Estimates, from a fitted model

# ML-estimated linear thermal expansion coefficient [10⁻⁶/K]
Ge2K2O5 = 15
Ge0.99Sn0.01Se = 14
Dy0.75Sm0.25 = 11
Li7Al3O8 = 14
NaZn2InSe4 = 11
NdMo3 = 7.9
Ba(AgO)2 = 12
Hf3.8Zr0.2Al3 = 10
Zn2Re2O7 = 5.9
Ta7FeO19 = 2.9
Ga1.5Rh0.5O3 = 7.8
O6STa2 = 6.4
K5Al3Si4O15 = 11
In2As2S6 = 15
Ti6Si2Ir = 10
La4Ge6S5 = 13
SmGaO3 = 9
LiTaSe2 = 14
Ni3Te12Cr3SPt = 14
CrGeSb3 = 12
Co0.16Zn0.84O = 5.7
Mg2Rh3 = 12
Mg0.95Fe0.05O = 12
Na2Mg2TeS6 = 20